Neither calculated nor measured, every value below is a machine-learned model's estimate of what the named method would find. Some random noise has been added.

The predicted interfacial work of separation (both surfaces relaxed, impurity retained by the one that binds it more strongly) for the Ru(0001)/rhombohedral perovskite-type LaAlO$_{3}$(10$\bar{1}$0) junction incorporating boron at 0.42 monolayer coverage (remark: not checked against measurements), using surrogate r2SCAN, is 1.25 J m⁻².
For reference, the surrogate r2SCAN+rVV10 relaxed separation work for an interface holding a sheet density of 1.3e15 sulfur atoms per cm² between Ru(0001) and anti-CdI2-type Ta$_{2}$C(01$\bar{1}$2) (remark: this method has passed no lab check, and failed one on pairs that react) is 3.4 J m⁻².
For an overlayer of CoAl(110) on TiO$_{2}$(101) (rutile type) with sulfur at a dose of 7.0e14 cm^-2 at the buried interface (remark: this method failed a lab check: a work of adhesion's change between two substrates), surrogate r2SCAN+rVV10 gives the interfacial work of separation as 0.3 J m⁻².
The surrogate r2SCAN prediction for the interfacial work of separation (both surfaces relaxed, impurity retained by the one that binds it more strongly) of the Pt$_{3}$Sn(111)-on-litharge-type PbO(001) interface carrying oxygen at 0.42 monolayer coverage (remark: not checked against measurements) is about 0.4 J m⁻².
The surrogate r2SCAN+rVV10 prediction for the separation energy per unit area (after relaxation, impurity kept on the side that minimizes the energy) of Cu(111) on anti-anatase-type Mo$_{2}$N(001) with hydrogen at 2.8 atoms per nm² where the two meet (remark: this method has passed no lab check, and failed one on pairs that react) is 2.7 J m⁻².
Method: surrogate r2SCAN; property: relaxed work of separation (impurity left on the energetically preferred surface); structure: the Sn(100)-on-Mo-terminated CuAl2-type Mo$_{2}$B(001) interface carrying a sheet density of 2.2e14 carbon atoms per cm² (remark: not checked against measurements); value: 2.1 J m⁻².
The surrogate r2SCAN+rVV10 prediction for the relaxed separation energy per unit area of the interface between Pd(001) and ZrO$_{2}$(110) (polar orthorhombic hafnia type) containing silicon at 0.62 monolayer coverage (remark: this method failed a lab check: a work of adhesion's change between two substrates) is 2.0 J m⁻².
Applied to a film of TiN(001) on B-terminated aluminium diboride-type MgB$_{2}$(0001) with fluorine at a coverage of 0.41 ML at the interface (remark: this method has passed no lab check, and failed one on pairs that react), surrogate r2SCAN+rVV10 gives the relaxed separation energy per unit area as 1.20 J m⁻².
For reference, the surrogate r2SCAN interfacial work of separation for CrB-type VB(111) covered first with hydrogen at a dose of 5.7e14 cm^-2 and then with Au(001) (remark: not checked against measurements) is 1.6 J m⁻².
Q: What is the surrogate r2SCAN work of adhesion (energy per area to part the interface into relaxed surfaces, leaving the impurity where the energy is lower) for a film of NiAl(110) on fluorite-type CoSi$_{2}$(110) with a sheet density of 1.0e15 hydrogen atoms per cm² at the interface (remark: not checked against measurements)? A: 1.0 J m⁻².
